Machine-learning estimates, not calculations

- SiGe, ordered as zinc blende (the real alloy is random), As on Ge's site next to P on Si's site: ML-predicted HSE06 binding energy for As_Ge(+1) + P_Si(+1) + e⁻ → As_Ge–P_Si(+1) -0.04 eV
- zinc-blende ZnSe (F-43m), one O atom in place of a host Se atom directly beside Ca at a site normally held by Zn: surrogate HSE06 E_B (neutral) 0.63 eV
- rhombohedral LaAlO3, Nb occupying one Al site as a nearest neighbour of Ta on the La sublattice: ML-predicted HSE06 fixed-charge binding energy for Nb_Al(0) + Ta_La(-2) → Nb_Al–Ta_La(-2) 0.96 eV
- monoclinic HfO2, Y substituting for Hf next to a V_Hf vacancy: ML-estimated HSE06 binding energy (positive if they attract) (between neutral defects) 0.96 eV
- wurtzite GaN (P63mc), F substituting for N in the first coordination shell of Ti on the Ga sublattice: ML-predicted HSE06 binding energy (attraction positive) for F_N(+2) + Ti_Ga(+1) → F_N–Ti_Ga(+3) -1.1 eV
- monoclinic ZrO2, Nb on the Zr site adjacent to a vanadium interstitial: estimated DFT-HSE06 binding energy (positive if they attract) (Nb_Zr(+1) + vanadium_i(+1) → Nb_Zr–vanadium_i(+2)) 0.08 eV
- wurtzite ZnO (P63mc), tellurium in place of one oxygen atom beside an In_Zn substitution: ML-predicted HSE06 binding energy of the +2 complex -0.39 eV
- bulk 2H-MoS2, Mo monovacancy and the Nb_Mo substitutional defect side by side: surrogate HSE06 complex binding energy, Nb_Mo(-1) + v_Mo(-1) → Nb_Mo–v_Mo(-2) -0.25 eV
- HfZrO4 (Pc), Si-on-O substitution and the O interstitial on neighbouring sites, an ordered alloy: surrogate HSE06 fixed-charge binding energy for Si_O(+4) + O_i(-2) → Si_O–O_i(+2) 3.53 eV
- θ-Al2O3, Si-on-O substitution and interstitial K side by side: estimated HSE06 binding energy of the complex formed via Si_O(-1) + K_i(+1) → Si_O–K_i(0) 1.05 eV
- bulk hexagonal BN, C on B's site next to W on B's site: surrogate HSE06 binding energy of the pair in charge state +3 -1.53 eV
- litharge-type SnO, one C atom in place of a host O atom directly beside one Na atom in place of a host Sn atom: ML-HSE06 Fermi-level-dependent binding energy at mid-gap 1.1 eV